Crystal; Functional; Remark; Work of separation [J/m²]
cubic BeS(111)B/trigonal MgI2(0001) interface; ML-r²SCAN+rVV10; this method failed a lab check; 0.31
orthorhombic LiC(101)/orthorhombic Ag2BaSnSe4(001) interface; ML-r²SCAN+rVV10; this method failed a lab check; 0.32
cubic AlAs(110)/cubic Xe(111) interface; ML-r²SCAN+rVV10; this method failed a lab check; 0.14
cubic LaNi2(111)/orthorhombic LaRh(010) interface; ML-r²SCAN+rVV10; this method failed a lab check; 2.03
tetragonal CoPt(101)/cubic HfB12(100) interface; ML-r²SCAN+rVV10; this method failed a lab check; 3.84
δ-NbN(100)/α2-Ti3Al(0001) interface, lattice match 3; ML-r²SCAN+rVV10; this method failed a lab check; 3.60
Heusler Co2FeGa(100)/SnSe(100) (Pnma) interface; ML-r²SCAN+rVV10; this method failed a lab check; 2.07
half-Heusler TaRuSb(100)/cubic ZnGa2O4(100) interface, lattice match 2; ML-r²SCAN+rVV10; this method failed a lab check; 2.79
InSe(0001) (P63/mmc)/hexagonal Ti(0001) interface; ML-r²SCAN+rVV10; this method failed a lab check; 2.54
trigonal Sm2O2S(0001)/tetragonal Ba2HfS4(001) interface, lattice match 2; ML-r²SCAN+rVV10; this method failed a lab check; 0.61
cubic LaSb(100)/orthorhombic RuGa2(010) interface; ML-r²SCAN+rVV10; this method failed a lab check; 1.73
hexagonal La(0001)/orthorhombic K2PtS2(001) interface; ML-r²SCAN+rVV10; this method failed a lab check; 0.58